# Predictions of a model fitted to DFT for known or invented materials (not simulated directly)

Calculations on a Nb2AlC/SiGe(001) stack with ML-r²SCAN with HSE06 band edges (remark: this method failed a lab check) yield an n-type Schottky barrier height of 0.51 eV. With ML-HSE06 hybrid DFT, we obtain for a native La interstitial in Al1 La3 O6 (space group Cmc2_1, No. 36) (remark: further charges may be stable) a (+1/0) defect level above the top of the valence band of 4.98 eV.